Surrogate-model predictions for materials that may not exist

## amorphous lanthanum-boron-carbon (12 at.% La, 35 at.% B and 53 at.% C, mass density 2.527 g cm⁻³)
ML-r2SCAN+rVV10 results
remark: a learned potential made the glass
Young's modulus: 234 GPa

## P42/mnm FeF2(110) on Pnma Ba3GeO(010)
ML-r2SCAN+rVV10 results
remark: this method failed a lab check
work of separation: 1.54 J/m²

## orthorhombic inverse perovskite Sr3SiO, Si_Sr + Sr_Si antisite pair, charge: 0
ML-r2SCAN+rVV10 results
energy to exchange two nearby atoms: 6.80 eV

## rhombohedral TiTa3Fe8 (space group R3m)
ML-DFT-r2SCAN results
plasma frequency: 3.29 eV

## AgSc/amorphous HfO2
ML-DFT-r2SCAN results
remark: a learned potential made the glass; this method failed a lab check
effective work function: 3.37 eV

## orthorhombic YRh3BAs (space group Cmcm)
ML-DFT-HSE06 results
predicted band gap: 0.00 eV

## VNi3Te2 (space group P4/mmm), Te and V on each other's sites, charge: 0
ML-DFT-r2SCAN results
energy to exchange two nearby atoms: 2.61 eV

## monoclinic GeOS(111) slab (space group C2)
ML-r2SCAN+rVV10 results
ionization energy: 6.76 eV

## TeO2(101) [P41212]/PbTe(100) [Fm-3m] heterojunction
ML-r2SCAN+rVV10 with HSE06 band edges results
valence offset (film less substrate): -2.53 eV

## amorphous molybdenum-lanthanum-boron (58 at.% Mo, 5 at.% La and 37 at.% B)
ML-DFT-r2SCAN results
remark: a learned potential made the glass; the modulus is about 15% above a fully relaxed glass's
Young's modulus: 211 GPa

## amorphous La24.8Si10Na5.2O59.9
ML-r2SCAN+rVV10 results
remark: a learned potential made the glass
Young's modulus: 74 GPa

## orthorhombic Y6Pd5Pt(130) slab (space group Cmmm)
ML-DFT-r2SCAN results
work function: 3.08 eV